SrPdSi (space group Imma, orthorhombic) by ML-DFT-r2SCAN => shear modulus 38.2 GPa
Sr2CaTeO6 (space group C2/m, monoclinic), at 300 K by ML-DFT-r2SCAN => isotopically pure lattice thermal conductivity 1.97 W/(m K)